# Learned estimates of DFT results for materials that may not exist (not calculations)

Compound  Symmetry  System  Theory  Remark  Result
Ac₃Se₂Sn  P3̄m1, #164  -  ML-r2SCAN+rVV10  -  bulk modulus 57 GPa
CH₇NO  Pbca, #61  -  ML-DD-r2SCANH with spin-orbit coupling  -  predicted band gap 9.74 eV
amorphous Fe₀.₅₂P₀.₂₈B₀.₂  -  -  ML-r2SCAN  a learned potential made the glass  density 6.14 g/cm³
trigonal PbSb₂O₆(101̄1) covered by cubic Tl₂PtCl₆(110)  -  -  ML-r2SCAN+rVV10  this method failed a lab check  work of separation 0.34 J/m²
P  Cmce  dilute Mg solute  ML-r2SCAN+rVV10  -  heat of solution from its element -0.08 eV
Be₄O₁₂PtTi₃  I4mm, #107  O vacancy (V(O)) diffusion, ion charge: -2, path: the easiest  ML-r2SCAN on a learned potential's paths  -  migration barrier 1.34 eV
Ti4SnC2S  P-6m2  (10-10) surface  ML-r2SCAN  -  surface energy 1.67 J/m2
Fe₂Li₃O₆Sb  Cm, #8  -  ML-r2SCAN+U  -  hole mass 14.9 m_e
amorphous Ta₀.₂₉Te₀.₂₈Hf₀.₂₅Ti₀.₁₈O₂.₁₅  -  -  ML-r2SCAN+rVV10  a learned potential made the glass  formation energy -2.72 eV/atom
Ca₂MgO₁₀TiW₂  P1, #1  -  ML-HSE06  -  electronic permittivity 4.96
La₂MgN₄Sn  Pmn2₁, #31  -  ML-r2SCAN  -  formation energy -0.92 eV/atom
Co₂GdNb  P4/mmm, #123  (001) slab  ML-RPBE  -  adsorption energy of O by RPBE -2.24 eV
BCuGa₄Te₈  P4̄2m, #111  -  ML-r2SCAN and r2SCAN+rVV10  -  static dielectric constant 13.1
InMnN₂  P2₁/c, #14  -  ML-HSE06  -  predicted band gap 0.75 eV
amorphous Ge₀.₃₉Te₀.₃₅Si₀.₂₆  -  -  an ML model of a learned potential  -  density 4.66 g/cm³
Ga₄InIr₃  R3̄m, #166  -  ML-r2SCAN  -  phonon-limited resistivity at 300 K 29.3 μΩ cm
film of crystalline Hf₃MoC₄ on amorphous HfO₂, interfacial oxygen 4.5 nm⁻²  -  -  ML-r2SCAN  a learned potential made the glass  unrelaxed work of separation 3.58 J/m²
NiMnCr2O6  R3  -  ML-r2SCAN+U  -  formation energy -2.01 eV/atom
Al₆FeV₂  C2/m, #12  -  ML-r2SCAN  -  predicted band gap 0.00 eV
GeSe2  I-42d  As on Ge's site  ML-r2SCAN+rVV10 with HSE06 band edges  further charges may be stable  transition level above valence band (+1/0) 1.08 eV
Ti35N36  P-4m2  -  ML-r2SCAN  -  formation energy -1.91 eV/atom
O₃PoSSn  R3̄m, #166  -  ML-HSE06  -  predicted band gap 2.14 eV
Mn₄N₄Na  R3̄m, #166  (0001) slab  ML-r2SCAN  -  work function 2.34 eV
Mn₂O₅Si  P2, #3  -  ML-r2SCAN+U and HSE06  -  static dielectric constant 11.2